Surrogate-model predictions:

When Ba4RuSi [P4/nmm] is calculated with ML-DFT (r2SCAN), the interband part of Im ε(ω) at a photon energy of 0.75 eV is 25.4.
When GeTe2 [I-42d] is calculated with ML-r²SCAN+rVV10 and r²SCAN, the vibrational frequency with the highest IR intensity is 211 1/cm.
When BeVZn2SiPd9 [P4/mmm] is calculated with ML-DFT (r2SCAN), the elastic tensor component C66 is 72.3 GPa.
We ran ML-DFT (r2SCAN) on BaSrV4Ge2O16 [C2] and found that its splitting between the lowest and second-lowest conduction bands is 0.06 eV.